Estimated by a model fitted to DFT

estimated r2SCAN+rVV10 predicts that MgAl2O4(110) covered by Hf5Si3(10-11) (remark: this method failed a lab check: work of separation) has an interface separation energy of 1.64 J m-2.